Estimates for ideal, clean interfaces

C2/m NbTe2(20-1) on I4/mcm TiSb2(112)
functional: ML-r2SCAN+rVV10
work of separation: 0.67 J/m²

monoclinic Y<sub>2</sub>GeO<sub>5</sub>(10-1) with a cubic Ta(100) overlayer
functional: ML-r2SCAN+rVV10
remark: this method failed a lab check: work of separation
work of separation: 2.47 J/m²

Im-3m Ta(111) on Cmcm HfTe5(010)
functional: ML-r2SCAN+rVV10
work of separation: 2.14 J/m²

P-3m1 Nd2O2S(0001) on Ibam Ba2ZnAs2(110)
functional: ML-r2SCAN+rVV10
work of separation: 0.44 J/m²